ML estimates (not simulated directly)

Calculations on glassy silicon aluminum zirconium oxynitride (Al/(Si+Al+Zr) = 0.33, Zr/(Si+Al+Zr) = 0.12, N/(N+O) = 0.51) with ML-r²SCAN with HSE06's shift (remark: a learned potential made the glass; this method failed a lab check) yield an estimated optical band gap Eg from the Tauc plot of 3.86 eV.
With ML-r²SCAN with HSE06's shift, we obtain for glassy In0.22Fe0.19P0.18Te0.41 (remark: a learned potential made the glass; this method failed a lab check) an estimated optical band gap Eg from the Tauc plot of 0.91 eV.
Calculations on amorphous Si59Mg16B14Al11 oxide with ML-r²SCAN with HSE06's shift (remark: a learned potential made the glass; this method failed a lab check) yield an estimated optical band gap Eg from the Tauc plot of 6.79 eV.
With ML-r²SCAN with HSE06's shift, we obtain for glassy Ta0.62Nb0.24Sc0.14O2.36 (remark: a learned potential made the glass; this method failed a lab check) an estimated optical band gap Eg from the Tauc plot of 4.45 eV.